Approximate values from a learned model for possibly hypothetical materials (not first-principles results):

| crystal | method | remark | change in threshold voltage [V] |
|---|---|---|---|
| amorphous SiO2/HfO2 with an oxide layer of 75% B and 25% In | ML-DFT-r2SCAN | a learned potential made the glass; this method failed a lab check; the HfO2 is largely crystalline | -0.127 |
| amorphous SiO2/HfO2 gate stack with 50% Ba–50% Bi oxide dipole layer | ML-DFT-r2SCAN | a learned potential made the glass; this method failed a lab check; the HfO2 is largely crystalline | -1.160 |
| amorphous SiO2/HfO2 stack with a layer of tantalum oxide | ML-DFT-r2SCAN | a learned potential made the glass; this method failed a lab check; the HfO2 is largely crystalline | -0.220 |
| amorphous SiO2/HfO2 gate stack with 50% Ag–50% Ho oxide dipole layer | ML-DFT-r2SCAN | a learned potential made the glass; this method failed a lab check; the HfO2 is largely crystalline | -0.828 |
| amorphous SiO2/HfO2 with an oxide layer of 75% Ta and 25% Ag | ML-DFT-r2SCAN | a learned potential made the glass; this method failed a lab check; the HfO2 is largely crystalline | -0.496 |
| amorphous SiO2/HfO2 gate stack with 75% W–25% Pb oxide dipole layer | ML-DFT-r2SCAN | a learned potential made the glass; this method failed a lab check; the HfO2 is largely crystalline | -0.447 |
| a-SiO2/a-HfO2 interface with Dy–Gd oxide interlayer (cation ratio 50:50, total cation dose 3.6×10¹⁴ cm⁻²) | ML-DFT-r2SCAN | a learned potential made the glass; this method failed a lab check; the HfO2 is largely crystalline | -0.416 |
| amorphous SiO2/HfO2 gate stack with 50% In–50% Tl oxide dipole layer | ML-DFT-r2SCAN | a learned potential made the glass; this method failed a lab check; the HfO2 is largely crystalline | -0.779 |